# Properties predicted by machine learning for materials that may not exist (not simulated directly)

lead(II) sulfide (#63), (100) slab, from the bulk band edges; ML-r²SCAN+rVV10; ionization energy 4.80 eV
monolayer ZrNCl on ZrSiSe; ML-r²SCAN+rVV10; work of separation without relaxation 0.23 J/m2
MnCo2Al4 (#166); ML-r²SCAN, from the Fermi surface; mean intraband plasma frequency 4.04 eV
In0.3125Ga0.6875As0.9375P0.0625/AlAs0.75Sb0.25 on InP(001); ML-HSE06 + SOC (remark: this method failed a lab check); conduction band lineup (AlAs0.75Sb0.25 measured from In0.3125Ga0.6875As0.9375P0.0625) 0.64 eV
Ti2TaB6 (#166); ML-r²SCAN; free-carrier plasma frequency 5.83 eV
interface of In0.25Ga0.75As0.125Sb0.875 with AlAs1−xSbx (x = 0.8125), pseudomorphic on InP(001); ML-HSE06 + SOC (remark: this method failed a lab check); conduction band lineup (AlAs0.1875Sb0.8125 measured from In0.25Ga0.75As0.125Sb0.875) 0.19 eV
CaGa2Ge2 (#164), Ga_Ge–Ge_Ga double antisite, charge: 0; ML-r²SCAN; antisite pair formation energy (nearby sites) 0.86 eV
P (010) [Cmce]/HfO2 (100) [P42/nmc] heterostructure, fit 2; ML-r²SCAN+rVV10 with HSE06 band edges; valence band lineup (P measured from HfO2) 2.45 eV
interface of KNbO3 with BiGaO3, pseudomorphic on LSAT(001); an ML model of a dielectric-dependent hybrid + SOC (remark: this method failed a lab check); valence band lineup (KNbO3 measured from BiGaO3) -0.91 eV
LiBa2SbSe (P63/mmc); ML-r²SCAN; high-frequency dielectric constant ε∞ (r2SCAN) 6.90
XeIF7 (110) [I4/m]/TmN (100) [Fm-3m] heterostructure; ML-r²SCAN+rVV10 with HSE06 band edges (remark: 4f levels left out); valence band lineup (XeIF7 measured from TmN) -2.72 eV
Pd6PtHg2 (#136), (301) slab; an ML model of the study of adsorption in HSE06 (starting from r²SCAN's structures); OH adsorption energy (HSE06) 0.75 eV